Machine-learning estimates, not calculations

Pm-3m NbRh3(100) on P4/nmm TaMoN(001) was studied in ML-estimated r2SCAN+rVV10, where its ideal work of separation (W_sep) equals 2.85 J/m². Within ML-estimated r2SCAN+rVV10, a film of hexagonal WS2(0001) on orthorhombic La2TiO5(100) is found to have an ideal work of separation (W_sep) of 0.44 J/m². a film of hexagonal BeO(11-20) on trigonal Te(10-10) was studied in ML-estimated r2SCAN+rVV10, where its ideal work of separation (W_sep) equals 0.27 J/m². Im-3m W(100) on I4/mcm Nb5Si3(100) was studied in ML-estimated r2SCAN+rVV10, where its ideal work of separation (W_sep) equals 5.03 J/m². Within ML-estimated r2SCAN+rVV10, a film of cubic V3Si(110) on tetragonal TiAl(110) is found to have an ideal work of separation (W_sep) of 3.84 J/m². P6/mmm ScB2(10-11) on P63/mmc MoS2(0001) was studied in ML-estimated r2SCAN+rVV10 (remark: this method failed a lab check: work of separation), where its ideal work of separation (W_sep) equals 0.94 J/m². I4/mmm Mn2Au(110) on I4/mmm NbPd3(112) was studied in ML-estimated r2SCAN+rVV10, where its ideal work of separation (W_sep) equals 3.41 J/m². Within ML-estimated r2SCAN+rVV10, a film of CsCl-type ThTe(111) on tetragonal TiAl(110) is found to have an ideal work of separation (W_sep) of 2.04 J/m². Within ML-estimated r2SCAN+rVV10, Fd-3m HfW2(111) on P63/mcm Ta5N6(0001) is found to have an ideal work of separation (W_sep) of 5.21 J/m². Within ML-estimated r2SCAN+rVV10, a film of hexagonal Re(0001) on cubic CaF2(111) (remark: this method failed a lab check: work of separation) is found to have an ideal work of separation (W_sep) of 0.5 J/m². P63/mmc Ru(10-10) on Pm-3m TiTc(100) was studied in ML-estimated r2SCAN+rVV10, where its ideal work of separation (W_sep) equals 5.51 J/m². Within ML-estimated r2SCAN+rVV10, a film of orthorhombic SrCaSn(001) on tetragonal Ca3BN3(110) is found to have an ideal work of separation (W_sep) of 1.2 J/m².